Learned estimates of DFT results for real and hypothetical materials (not first-principles results):

Sn in Rh at 600 K by ML-r²SCAN => free energy of segregation to grain boundaries -0.54 eV
In<sub>0.1875</sub>Al<sub>0.625</sub>Ga<sub>0.1875</sub>Sb–GaAs<sub>1−x</sub>Sb<sub>x</sub> (x = 0.875) heterointerface on a (001) ZnTe substrate by ML-HSE06 + SOC (remark: this method failed a lab check) => electron barrier from the first layer into the second -0.52 eV
Ca<sub>6</sub>Sn<sub>3</sub>Mo<sub>3</sub>CO<sub>23</sub> (P1, #1) by ML-r²SCAN => formation energy -2.48 eV/atom
(01-12)-oriented CsRhSiSeS<sub>3</sub> surface (R-3, #148) by ML-r²SCAN => ionization energy 4.70 eV
BiMo/a-HfO<sub>2</sub> by ML-r²SCAN (remark: a learned potential made the glass) => unrelaxed work of separation 0.22 J/m²
diamond (111) contacted by YIr by ML-r2SCAN with HSE06 band edges (remark: this method failed a lab check) => electron barrier 4.18 eV
Ti<sub>2</sub>In<sub>2</sub>N (R-3m, #166) by ML-r²SCAN => mean linear thermal expansion at 300 K 10.1 ppm/K
K<sub>3</sub>Y<sub>2</sub>V<sub>3</sub>O<sub>12</sub> (C2/c, #15) by ML-r²SCAN => bulk modulus 60 GPa
(2-10)-oriented MnFeTi<sub>2</sub>O<sub>6</sub> surface (P1, #1) by ML-r²SCAN => adsorption energy of NH3 by r2SCAN -1.21 eV
Y6GaP2Se3 (C2/m), (111) surface by ML-RPBE => adsorption energy of Cl by RPBE -2.22 eV
Sr2Ir4Ga3 (Cmce), (100) surface by an ML model of the study of adsorption in HSE06 (starting from r2SCAN's structures) => adsorption energy of S by HSE06 -2.36 eV
Sc<sub>3</sub>FeAg<sub>9</sub>SF<sub>19</sub> (P1, #1) by ML-r²SCAN => shear modulus 13.2 GPa